{"compound": "CoFeCl6", "space_group": "No. 2", "method": "ML-r²SCAN+U", "shear modulus G [GPa]": 10.0}
{"compound": "a-Al2O3/crystalline Mo3TcC4 interface", "method": "ML-r²SCAN", "remark": "a learned potential made the glass; this method failed a lab check", "effective metal work function [eV]": 4.25}